Values estimated by a neural network for materials that may not exist (not calculations).

Compound & Space group & Method & Formation energy [eV per atom] \\
\hline
IrGa5Nb6 & Cmmm & ML-r2SCAN meta-GGA & -0.38 \\
YMg3 & Pm-3m & ML-r2SCAN meta-GGA & -0.09 \\
Na6H5F & C2/m & ML-r2SCAN meta-GGA & -0.71 \\
Mg3Pd2Zn9 & Immm & ML-r2SCAN meta-GGA & -0.24 \\